## HgxMg1−xS (x = 0.5625)/Al0.9375Ga0.0625As0.8125P0.1875 heterostructure, strained to GaAs (001)
ML-HSE06 + SOC results
remark: this method failed a lab check
valence band discontinuity ΔEv (positive if higher in Hg0.5625Mg0.4375S): -0.75 eV

## Ge/In0.4375Al0.5Ga0.0625P heterostructure, strained to GaAs (001)
ML-HSE06 + SOC results
remark: this method failed a lab check
valence band discontinuity ΔEv (positive if higher in Ge): 1.33 eV

## Al0.375Ga0.625As0.625P0.375/InxGa1−xAs (x = 0.0625) heterostructure, strained to AlAs (001)
ML-HSE06 + SOC results
remark: this method failed a lab check
valence band discontinuity ΔEv (positive if higher in Al0.375Ga0.625As0.625P0.375): -0.34 eV

## In0.1875Ga0.8125As0.625Sb0.375/Si1−xSnx (x = 0.125) heterostructure, strained to MgS0.9375Se0.0625 (110)
ML-HSE06 + SOC results
remark: this method failed a lab check
valence band discontinuity ΔEv (positive if higher in In0.1875Ga0.8125As0.625Sb0.375): 0.46 eV

## In0.5Al0.125Ga0.375As0.125Sb0.875/In0.875Al0.125As0.125Sb0.875 heterostructure, strained to In0.5Al0.125Ga0.375As0.125Sb0.875 (001)
ML-HSE06 + SOC results
remark: this method failed a lab check
valence band discontinuity ΔEv (positive if higher in In0.5Al0.125Ga0.375As0.125Sb0.875): -0.10 eV

## Al0.875Ga0.125As/AlAs0.375P0.625 on GaAs(001)
ML-HSE06 + SOC results
remark: this method failed a lab check
valence band discontinuity ΔEv (positive if higher in Al0.875Ga0.125As): 0.28 eV

## Si1−xGex (x = 0.71875)/Si0.0625Ge0.84375Sn0.09375 heterostructure, strained to Ge (001)
ML-HSE06 + SOC results
remark: this method failed a lab check
valence band discontinuity ΔEv (positive if higher in Si0.28125Ge0.71875): -0.32 eV

## MgSe1−xTex (x = 0.9375)/InAs heterostructure, strained to In0.6875Ga0.3125Sb (001)
ML-HSE06 + SOC results
remark: this method failed a lab check
valence band discontinuity ΔEv (positive if higher in MgSe0.0625Te0.9375): -0.98 eV